# Values estimated by a neural network

Formula  Symmetry  Method  Bulk modulus [GPa]
Ba$_{5}$SrIn$_{6}$  Immm  ML-r²SCAN  25